crystal; symmetry; system; theory; ionization potential [eV]
RaCeS3(011) surface; Pnma; from the bulk band edges; ML-r²SCAN+rVV10; 5.2